Machine-learning estimates, not calculations

Task: estimate the ML-r2SCAN+rVV10 result for TiSi₂(021) [Cmcm] on a CuBS₂(101) substrate (remark: this method failed a lab check: work of separation).
Answer: work of separation 1.59 J/m²

Task: estimate the ML-r2SCAN+rVV10 result for CaTiO₃(001) on a Cu₃NbSe₄(110) substrate.
Answer: work of separation 0.86 J/m²